Surrogate-model predictions

{"compound": "monoclinic HfO2", "space_group": "P21/c", "system": "Ba on Hf's site next to P on Hf's site", "method": "surrogate hybrid DFT (HSE06)", "remark": "shallow levels aren't counted", "ε(3-/5-) − Ev [eV]": 5.56}
{"compound": "diamond cubic Si", "space_group": "Fd-3m", "system": "Be on Si's site next to Zn on Si's site", "method": "estimated hybrid DFT (HSE06)", "remark": "shallow levels aren't counted", "ε(1-/2-) − Ev [eV]": 0.58}
{"compound": "monoclinic ZrO₂", "system": "V(O)-Ni(Zr) complex", "method": "ML-predicted hybrid DFT (HSE06)", "remark": "shallow levels aren't counted", "ε(3-/4-) − Ev [eV]": 5.08}
{"compound": "C", "space_group": "Fd-3m, cubic", "system": "Beᵢ-O(C) complex", "method": "ML-hybrid DFT (HSE06)", "remark": "shallow levels aren't counted", "ε(1+/0) − Ev [eV]": 2.1}
{"compound": "wurtzite GaN", "system": "V(N)-Y(Ga) complex", "method": "ML-predicted hybrid DFT (HSE06)", "remark": "shallow levels aren't counted", "ε(1+/0) − Ev [eV]": 2.7}
{"compound": "β-Ga₂O₃", "space_group": "C2/m, monoclinic", "system": "Si(O)-N(O) complex", "method": "ML-hybrid DFT (HSE06)", "remark": "shallow levels aren't counted", "ε(4+/3+) − Ev [eV]": 1.02}
{"compound": "4H-SiC", "space_group": "P63mc", "system": "Sb on C's site next to interstitial Cl", "method": "ML-hybrid DFT (HSE06)", "remark": "shallow levels aren't counted", "ε(2+/0) − Ev [eV]": 1.89}
{"compound": "cubic GaAs", "system": "Feᵢ-Mn(Ga) complex", "method": "ML-estimated hybrid DFT (HSE06)", "remark": "shallow levels aren't counted", "ε(0/1-) − Ev [eV]": 1.24}
{"compound": "2H-MoS2", "space_group": "P63/mmc", "system": "interstitial H next to interstitial O", "method": "ML-estimated hybrid DFT (HSE06)", "remark": "shallow levels aren't counted", "ε(0/1-) − Ev [eV]": 1.22}
{"compound": "cubic Sc₂O₃", "space_group": "Ia-3, cubic", "system": "Sn(Sc)-Si(Sc) complex", "method": "surrogate hybrid DFT (HSE06)", "remark": "shallow levels aren't counted", "ε(2+/0) − Ev [eV]": 4.02}
{"compound": "theta-Al₂O₃", "space_group": "C2/m, monoclinic", "system": "Sr(Al)-C(Al) complex", "method": "estimated hybrid DFT (HSE06)", "remark": "shallow levels aren't counted", "ε(2-/3-) − Ev [eV]": 6.46}
{"compound": "alpha-quartz SiO2", "space_group": "P3221", "system": "Be on Si's site next to C on Si's site", "method": "estimated hybrid DFT (HSE06)", "remark": "shallow levels aren't counted", "ε(0/1-) − Ev [eV]": 2.31}
{"compound": "zircon (ZrSiO₄)", "system": "Sn(Zr)-As(O) complex", "method": "ML-estimated hybrid DFT (HSE06)", "remark": "shallow levels aren't counted", "ε(3+/2+) − Ev [eV]": 1.8}
{"compound": "bixbyite In₂O₃", "system": "O(In)-La(In) complex", "method": "ML-predicted hybrid DFT (HSE06)", "remark": "shallow levels aren't counted", "ε(2+/1+) − Ev [eV]": 0.78}
{"compound": "bromellite (BeO)", "system": "Cu(Be)-Cd(Be) complex", "method": "surrogate hybrid DFT (HSE06)", "remark": "shallow levels aren't counted", "ε(1+/0) − Ev [eV]": 1.3}
{"compound": "CuAu-I ordered InGaAs2", "space_group": "P-4m2", "system": "Zr on Ga's site next to interstitial Cl, an ordered alloy", "method": "surrogate hybrid DFT (HSE06)", "remark": "shallow levels aren't counted", "ε(2+/0) − Ev [eV]": 0.15}
{"compound": "CaF2", "space_group": "Fm-3m", "system": "interstitial Li next to interstitial N", "method": "surrogate hybrid DFT (HSE06)", "remark": "shallow levels aren't counted", "ε(3+/2+) − Ev [eV]": 1.9}
{"compound": "2H-WSe₂", "space_group": "P6₃/mmc, hexagonal", "system": "Nb(W)-Al(W) complex", "method": "ML-hybrid DFT (HSE06)", "remark": "shallow levels aren't counted", "ε(1-/2-) − Ev [eV]": 0.71}
{"compound": "ordered Hf₀.₅Zr₀.₅O₂", "space_group": "Pc, monoclinic", "system": "La(Hf)-Fe(Zr) complex, an ordered alloy", "method": "ML-hybrid DFT (HSE06)", "remark": "shallow levels aren't counted", "ε(3-/4-) − Ev [eV]": 5.37}
{"compound": "zinc-blende CdTe", "space_group": "F-43m", "system": "Ge on Cd's site next to a vacancy of Cd", "method": "ML-estimated hybrid DFT (HSE06)", "remark": "shallow levels aren't counted", "ε(0/2-) − Ev [eV]": 1.38}
{"compound": "sphalerite ZnSe", "system": "O(Se)-Mn(Zn) complex", "method": "estimated hybrid DFT (HSE06)", "remark": "shallow levels aren't counted", "ε(1+/0) − Ev [eV]": 0.28}
{"compound": "cassiterite (SnO₂)", "system": "Zn(Sn)-Cl(O) complex", "method": "ML-predicted hybrid DFT (HSE06)", "remark": "shallow levels aren't counted", "ε(3+/1+) − Ev [eV]": 0.36}
{"compound": "BN", "space_group": "F-43m, cubic", "system": "Hᵢ-Cd(B) complex", "method": "estimated hybrid DFT (HSE06)", "remark": "shallow levels aren't counted", "ε(0/2-) − Ev [eV]": 5.07}
{"compound": "zinc-blende Si₀.₅Ge₀.₅", "system": "N(Si)-C(Si) complex, an ordered alloy", "method": "surrogate hybrid DFT (HSE06)", "remark": "shallow levels aren't counted", "ε(0/1-) − Ev [eV]": 0.73}